# Estimates from a network trained on simulations for known or invented materials (not first-principles results)

Calculations on P18H10N4 (space group C2/c) with ML-r2SCAN+rVV10 yield a mean electron effective mass of 1.71 electron masses.
Calculations on Ba4Zn3F14 (space group P-62m) with ML-r2SCAN yield a mean electron effective mass of 0.57 electron masses.
Calculations on Na3LiCr3CuO12 (space group I41/amd) with ML-r2SCAN yield a mean electron effective mass of 14.6 electron masses.
Calculations on B(SeH)Se (space group Pm) with ML-r2SCAN+rVV10 yield a mean electron effective mass of 0.51 electron masses.
With ML-r2SCAN+U, we obtain for Rb2NaCr2Cu3O8 (space group I-42m) a mean electron effective mass of 4.1 electron masses.
With ML-r2SCAN+rVV10, we obtain for Ba(PF6)2 (space group R3) a mean electron effective mass of 0.68 electron masses.
With ML-r2SCAN+rVV10, we obtain for RbVOCl4 (space group C2) a mean electron effective mass of 5.1 electron masses.
With ML-r2SCAN, we obtain for HgSO4 (space group Pmn21) a mean electron effective mass of 0.43 electron masses.
Calculations on Y4GaN5 (space group P21) with ML-r2SCAN, without spin-orbit coupling, over all directions yield a mean electron effective mass of 0.49 electron masses.
Calculations on BaAs2O4 (space group Pmmn) with ML-r2SCAN+U yield a mean electron effective mass of 1.26 electron masses.
With ML-r2SCAN, we obtain for GaVO4 (space group R-3) a mean electron effective mass of 7.1 electron masses.
Calculations on N3H3O3F4 (space group C2/c) with ML-r2SCAN+rVV10 yield a mean electron effective mass of 7.5 electron masses.
With ML-r2SCAN+rVV10, we obtain for Ba8SrSnAs8 (space group P21) a mean electron effective mass of 1.67 electron masses.
With ML-HSE06 with spin-orbit coupling where it matters, over all directions, we obtain for Sr3AlBiO6 (space group P-1) (carriers: electrons) a mean electron effective mass of 1.22 electron masses.
Calculations on Rb3Ac2SbS6 (space group C2/m) with ML-r2SCAN+rVV10 yield a mean electron effective mass of 1.02 electron masses.
With ML-r2SCAN+rVV10, we obtain for Ga7CuSnTe12 (space group P-42m) a mean electron effective mass of 0.34 electron masses.
With ML-r2SCAN, we obtain for RbCuHfF7 (space group Cmcm) a mean electron effective mass of 13.1 electron masses.
Calculations on Rb2VCoF8 (space group Fdd2) with ML-r2SCAN+U yield a mean electron effective mass of 34 electron masses.
Calculations on Ba2UCr2BiO9 (space group Fm-3m) with ML-r2SCAN+U yield a mean electron effective mass of 8.0 electron masses.
Calculations on Ba2ScGaTe5 (space group Cmc21) with ML-r2SCAN+rVV10 yield a mean electron effective mass of 0.29 electron masses.
With ML-r2SCAN, we obtain for K3InF6 (space group Fm-3m) a mean electron effective mass of 0.63 electron masses.
Calculations on Li17Zr9N17 (space group P3m1) with ML-r2SCAN yield a mean electron effective mass of 1.17 electron masses.
Calculations on NiTi2O5 (space group Cmcm) with ML-r2SCAN+U yield a mean electron effective mass of 2.67 electron masses.
Calculations on AlSbO3(SeO3) (space group P3) with ML-r2SCAN yield a mean electron effective mass of 0.70 electron masses.
With ML-r2SCAN+U+rVV10, we obtain for Na2BaMn(PO4)2 (space group P-3m1) a mean electron effective mass of 0.48 electron masses.
Calculations on ordered SbTeBr0.5Cl0.5 (space group P1) with ML-r2SCAN+rVV10 yield a mean electron effective mass of 0.34 electron masses.
With ML-r2SCAN+U+rVV10, we obtain for RbCaCeCl6 (space group P-31c) a mean electron effective mass of 48 electron masses.
With ML-r2SCAN, we obtain for Rb4Sn2BiRu2F11 (space group P4/mmm) a mean electron effective mass of 1.46 electron masses.
Calculations on Ge10H28C18N2O5 (space group Pm) with ML-r2SCAN+rVV10 yield a mean electron effective mass of 1.45 electron masses.
Calculations on Ba2Sc2CdSiS8 (space group Ama2) with ML-r2SCAN yield a mean electron effective mass of 1.31 electron masses.
With ML-r2SCAN+rVV10, we obtain for ordered GeTe0.5S0.5 (space group Pmc21) a mean electron effective mass of 0.258 electron masses.
Calculations on Mg4Zn2MoN6 (space group P-1) with ML-r2SCAN yield a mean electron effective mass of 1.16 electron masses.